# Predictions of a model fitted to DFT for real and hypothetical materials (not simulated directly)

ML-r2SCAN meta-GGA run on palladium silicide (Pd2Si) [Pnma, No. 62] finished: electrical resistivity at 300 K = 18 micro-ohm cm
ML-r2SCAN meta-GGA run on amorphous 59.2HfO2-23.9Nb2O5-16.9B2O3 (mol%) (remark: a learned potential made the glass) finished: static dielectric constant = 16